Estimates, from a fitted model

# ML-estimated linear thermal expansion coefficient [10⁻⁶/K]; ML-estimated heat conductivity [W/(m K)]; ML-estimated bulk modulus K [GPa]
Gd2Pb4O7, 13.8, 1.73, 46.8
Ba0.08Ca0.92MoO4 (I41/a, No. 88), 13.9, 3.59, 75
CTeClF3, 30.6, 1.02, 10.9
cerium monoxide, 11.7, 15.5, 131
Ta6In7, 8.9, 13.6, 136
Ir0.67Se1.9O0.1, 11.0, 2.46, 93
Fe0.75Mn0.25, 11.9, 26.2, 141
Mo0.94V0.06, 5.6, 118, 260